At the ML-HSE06 hybrid DFT level, tetragonal BaSrCa4Sb2N2 (P4/mmm, no. 123) shows an electronic part of the relative permittivity (εel) of 7.93.
At the ML-r2SCAN meta-GGA level, amorphous Si0.64Al0.23Sr0.13O1.343N0.275 (remark: a learned potential made the glass) shows a predicted electronic band gap taking tail states into account of 3.76 eV.
At the ML-r²SCAN+rVV10 level, monoclinic C7H17NO2Ge (P21, no. 4) shows a hole effective mass of 9.7 mₑ.
At the ML-HSE06+SOC level, the interface of InGaSb (In content 93.75%) with In0.4375Al0.4375Ga0.125Sb (substrate: InSb(110)) (remark: this method failed a lab check) shows a conduction band lineup (In0.4375Al0.4375Ga0.125Sb measured from In0.9375Ga0.0625Sb) of 0.28 eV.